Estimated by a model fitted to DFT

| crystal | space group | system | method | remark | result |
|---|---|---|---|---|---|
| 4H-SiC | - | F interstitial defect next to a C vacancy | ML-estimated hybrid DFT (HSE06) | - | Eb for neutral defects (isolated defects minus complex) 4.31 eV |
| wurtzite GaN | P63mc | interstitial F next to interstitial N | surrogate hybrid DFT (HSE06) | shallow levels aren't counted | E(+2/+1) - E_VBM 0.94 eV |